Machine-learning estimates, not calculations

Compound; Functional; Remark; Result
I4/mmm MoSi2(001) on P42/mnm MgH2(101); ML-estimated r2SCAN+rVV10; this method failed a lab check: work of separation; separation work 1.38 J/m2
tetragonal MoO2(001) covered by rock-salt NdTe(100); ML-estimated r2SCAN+rVV10; -; separation work 1.74 J/m2
cubic LaZn(110) covered by B2 HoRh(110); ML-estimated r2SCAN+rVV10; -; separation work 2.26 J/m2
tetragonal ZrSiS(001) covered by tetragonal Co2B(211); ML-estimated r2SCAN+rVV10; -; separation work 1.46 J/m2
trigonal BaSb2O6(10-11) covered by cubic LaRu2(110); ML-estimated r2SCAN+rVV10; this method failed a lab check: work of separation; separation work 2.48 J/m2
C15 MgCu2(100) covered by tetragonal NbAs(001); ML-estimated r2SCAN+rVV10; -; separation work 3.51 J/m2
hexagonal Ta2GaC(0001) covered by monoclinic Ir4Si5(100); ML-estimated r2SCAN+rVV10; -; separation work 4.11 J/m2
orthorhombic Cu2SnTe3(010) covered by β-Mo2N(101); ML-estimated r2SCAN+rVV10; -; separation work 2.74 J/m2
tetragonal Hf2Si(001) covered by β′-TaRu(101); ML-estimated r2SCAN+rVV10; -; separation work 4.24 J/m2
L12 NbRh3(100) covered by CaCu5-type ThIr5(10-10); ML-estimated r2SCAN+rVV10; -; separation work 5.11 J/m2
C40 NbGe2(10-10) covered by cubic Mo3Ge(100); ML-estimated r2SCAN+rVV10; -; separation work 4.14 J/m2
Pnma NiSi(001) on Pna21 ZnGeN2(100); ML-estimated r2SCAN+rVV10; this method failed a lab check: work of separation; separation work 3.42 J/m2
P6/mmm VB2(10-12) on Pmmm KAuO2(010); ML-estimated r2SCAN+rVV10; this method failed a lab check: work of separation; separation work 2.18 J/m2
I4/mmm La2O2Te(102) on P4/nmm LiOH(001); ML-estimated r2SCAN+rVV10; -; separation work 0.51 J/m2
tetragonal Si3Ge(110) [diamond structure (100)] covered by tetragonal Cr5B3(101); ML-estimated r2SCAN+rVV10; this method failed a lab check: work of separation; separation work 3.92 J/m2
orthorhombic HfSi2(010) covered by cubic ScSe(100); ML-estimated r2SCAN+rVV10; -; separation work 1.88 J/m2
cubic MgSe(100) covered by hexagonal TiB2(10-12); ML-estimated r2SCAN+rVV10; this method failed a lab check: work of separation; separation work 1.45 J/m2
CoAl(110)/ScN(001) (rock salt structure); ML-estimated r2SCAN+rVV10; this method failed its lab check; ideal work of separation (W_sep) 1.66 J/m2
cubic Cu3VS4(110) covered by tetragonal Nb5Te4(110); ML-estimated r2SCAN+rVV10; this method failed a lab check: work of separation; separation work 0.91 J/m2
tetragonal TaAs(101) covered by cubic ZrRu(110); ML-estimated r2SCAN+rVV10; -; separation work 3.41 J/m2
α2-Ti3Al(0001) covered by TaN(10-11) [P-6m2]; ML-estimated r2SCAN+rVV10; -; separation work 4.1 J/m2
Pt(001)/Ga2O3(0001) (corundum structure); ML-estimated r2SCAN+rVV10; this method failed a lab check: a work of adhesion's change between two substrates; ideal work of separation (W_sep) 1.34 J/m2
orthorhombic PbBr2(001) covered by rhombohedral MgB9N(0001); ML-estimated r2SCAN+rVV10; -; separation work 0.53 J/m2
cubic V3Sn(100) covered by hexagonal Ho(10-10); ML-estimated r2SCAN+rVV10; -; separation work 3.15 J/m2
Bi(0001)/LiCl(110) (rock salt structure); ML-estimated r2SCAN+rVV10; this method failed a lab check: a work of adhesion's change between two substrates; ideal work of separation (W_sep) 0.21 J/m2
orthorhombic CsO(010) covered by monoclinic BiVO4(010); ML-estimated r2SCAN+rVV10; -; separation work 0.68 J/m2
Ti(0001)/Sr-terminated SrSnO3(010) (orthorhombic perovskite structure); ML-estimated r2SCAN+rVV10; this method failed a lab check: a work of adhesion's change between two substrates; ideal work of separation (W_sep) 1.84 J/m2
cubic NbRuSb(110) covered by cubic SrMg(100); ML-estimated r2SCAN+rVV10; this method failed a lab check: work of separation; separation work 2.37 J/m2
tetragonal AgTaF6(001) covered by cubic ThN(100); ML-estimated r2SCAN+rVV10; this method failed a lab check: work of separation; separation work 1.81 J/m2
fcc Th(100) covered by orthorhombic CaAg(111); ML-estimated r2SCAN+rVV10; -; separation work 1.41 J/m2
tetragonal Ba3SiO5(110) covered by orthorhombic ScAlN2(100) [wurtzite (11-20)]; ML-estimated r2SCAN+rVV10; -; separation work 2.04 J/m2
tetragonal Nb5Si3(110) covered by cubic LaPb3(100); ML-estimated r2SCAN+rVV10; -; separation work 2.62 J/m2